crystal; space group; functional; remark; estimated electronic band gap [eV]
orthorhombic Ge1 La2 S5; No. 55; ML-r²SCAN+rVV10; -; 0.0
C8H12ZnN2O8; P21/c; ML-r²SCAN+rVV10; -; 3.8
tetragonal Al4 Dy3 Ga3 Pd5 Sn1; No. 123; ML-r²SCAN; 4f levels left out; 0.0
cubic Ba2 Bi1 O6 Zn1; No. 225; ML-r²SCAN; -; 0.0
C4Mn3O10; I4/mmm; ML-r²SCAN+U; -; 3.6
trigonal F6 Na1 Rb1 U1; No. 147; ML-r²SCAN; -; 1.2
Y21Sc7Br48NO3; R-3; ML-r²SCAN+rVV10; -; 0.1
tetragonal Pd1 Sn6 W9; No. 121; ML-r²SCAN+rVV10; -; 0.0
trigonal B2 S4 W1; No. 143; ML-r²SCAN+rVV10; -; 1.6
orthorhombic In1 S4 Ta2; No. 44; ML-r²SCAN+rVV10; -; 0.0
monoclinic In3 La1 S6; No. 11; ML-r²SCAN; -; 1.6
orthorhombic Co1 Fe3 Mn3 Pt1 V16; No. 42; ML-r²SCAN; -; 0.0